According to ML-DFT (r2SCAN), Cu3O5 (space group Ima2, #46) has an absolute DOS spin polarization at EF of 6 %.
At the ML-r²SCAN+rVV10 level, WSi2 (001) covered by Ni (111) shows an interfacial separation of 1.8 Å.
At the ML-r²SCAN+U level, TiPSe4 (space group Pmn21, #31) (T = 300 K) shows a polycrystalline lattice thermal conductivity (100 nm grain size) of 2.1 W m-1 K-1.
According to ML-DFT (r2SCAN), LuNiAl2 (space group Cmcm, #63) has a site magnetic moment (max.) of 0.11 μ_B.
According to ML-r²SCAN+rVV10, phosphorus pentaselenide (space group P21/m, #11) has an inverse volume compressibility of 12 GPa.
At the ML-DFT (r2SCAN) level, Y3Fe2N6 (space group I4/mmm, #139) shows a stiffness matrix element C33 of 305 GPa.
At the ML-DFT (r2SCAN) level, Zr6WPd5 (space group Cmmm, #65) shows a (ρλ)_max (worst transport axis) of 14 ×10⁻¹⁶ Ω m².
At the ML-DFT (r2SCAN) level, Sr3PO5 (space group P1, #1) shows a density of 4.3 g/cc.
At the ML-DFT (r2SCAN) level, Ag12Ge6Pt10Au5 (space group C2/m) shows a minimum unscreened ħω_p over polarizations of 3.1 eV.
According to ML-r²SCAN+rVV10, the NaLuS2 (10-14)/tetragonal BaTiO3 (100) interface has an interfacial dipole of 0.1 eV.
At the ML-r²SCAN shifted to the HSE06 gap level, MgRuF6 (space group R-3, #148) shows a n∞ of 1.6.
According to ML-r²SCAN shifted to the HSE06 gap, K2NaGe6S9N3 (space group P6322, #182) has an ideal solar conversion efficiency of a 0.5 micron thick PV cell without phonon-assisted absorption of 1 %.
According to ML-DFT (r2SCAN), NaPd3TlAg4 (space group P6/mmm, #191) has a net magnetic moment μ of 0.00 μB/atom.
According to ML-r²SCAN+U, La4In3Fe3Cu7O22 (space group P2/m) has a stiffness matrix element C44 of 60 GPa.
At the ML-r²SCAN+rVV10 level, Ba4NpS6 (space group R-3c, #167) shows an effective mass of electrons in the (001) plane of 15 m_0.
According to ML-DFT (r2SCAN), ReSi4 (space group Pbca, #61) has a formation energy with SOC of -0.1 eV atom⁻¹.